According to ML-DFT (r2SCAN), AuS3Se2Y6 in Pmm2 has a bulk modulus of 85 GPa.